Estimates for ideal, clean interfaces

## RbDyS2(10-14) (R-3m) with a Ti3AlN(110) (Pm-3m) overlayer
ML-r²SCAN+rVV10 results
remark: this method failed a lab check: work of separation
work of separation: 2.02 J/m²

## In(101) (I4/mmm) with a TiSi2(010) (Fddd) overlayer
ML-r²SCAN+rVV10 results
work of separation: 1.7 J/m²

## InF3(0001) (R-3c) with a NbN(10-10) (P-6m2) overlayer
ML-r²SCAN+rVV10 results
remark: this method failed a lab check: work of separation
work of separation: 0.85 J/m²

## Hf(0001) on TaSi2(0001) (C40 structure)
ML-r²SCAN+rVV10 results
remark: this method has passed no lab check, and failed one on pairs that react
work of separation: 4.51 J/m²

## RbLaSe2(10-14) (R-3m) with a NdPt2(110) (Fd-3m) overlayer
ML-r²SCAN+rVV10 results
remark: this method failed a lab check: work of separation
work of separation: 1.1 J/m²

## LaPt2(111) (Fd-3m) with a V3Sb(110) (Pm-3n) overlayer
ML-r²SCAN+rVV10 results
work of separation: 3.55 J/m²

## Mg3P2(110) (Ia-3) with a CsAu(110) (Pm-3m) overlayer
ML-r²SCAN+rVV10 results
work of separation: 0.74 J/m²

## ZrS3(001) (P21/m) with a BiTaO4(010) (Pnna) overlayer
ML-r²SCAN+rVV10 results
work of separation: 0.26 J/m²

## Cs2HgO2(110) (I4/mmm) with a RuO2(100) (P42/mnm) overlayer
ML-r²SCAN+rVV10 results
remark: this method failed a lab check: work of separation
work of separation: 0.55 J/m²

## Ta2O5(111) (C2/c) with a TiSi2(010) (Cmcm) overlayer
ML-r²SCAN+rVV10 results
remark: this method failed a lab check: work of separation
work of separation: 1.86 J/m²

## AuSn4(010) (Ccce) with a ZrC(100) (Fm-3m) overlayer
ML-r²SCAN+rVV10 results
work of separation: 1.72 J/m²

## Al4C3(0001) (R-3m) with a Bi(0001) (R-3m) overlayer
ML-r²SCAN+rVV10 results
remark: this method failed a lab check: work of separation
work of separation: 0.44 J/m²

## R-3m NaRhO2(10-14) on Immm LiC(011)
ML-r²SCAN+rVV10 results
work of separation: 1.61 J/m²

## Be(10-11) (P63/mmc) with a PtSb(10-10) (P63/mmc) overlayer
ML-r²SCAN+rVV10 results
work of separation: 2.12 J/m²

## Hf3Al3C5(0001) (P63/mmc) with a Ta2N(0001) (P-31m) overlayer
ML-r²SCAN+rVV10 results
work of separation: 3.88 J/m²

## Pnma NiGe(101) on P63/mcm Hf5Ge3(10-11)
ML-r²SCAN+rVV10 results
work of separation: 3.36 J/m²